Compound & Space group & Method & Colour CIELAB (L*) \\
\hline
intermetallic Zn$_{3}$CuPd$_{2}$ & P4/mmm, no. 123 & ML-r2SCAN & 85.2 \\
Y3Ga2FeCu2Te4 & Pm & ML-r2SCAN+rVV10 & 69.3 \\
Co$_{3}$LaMn$_{2}$Nb$_{6}$Si$_{6}$ & I-4, no. 82 & ML-r2SCAN & 78.2 \\
YScPd4 & Immm & ML-r2SCAN & 76.0 \\
Zr4Mg3Cu2 & C2/m & ML-r2SCAN & 80.5 \\
magnesium copper arsenide MgCu$_{2}$As$_{2}$ & P4/nmm, no. 129 & ML-r2SCAN & 66.8 \\
intermetallic La$_{2}$YPd$_{2}$ & P4/mbm, no. 127 & ML-r2SCAN & 77.4 \\
HfAuIr & P-62m & ML-r2SCAN & 73.4 \\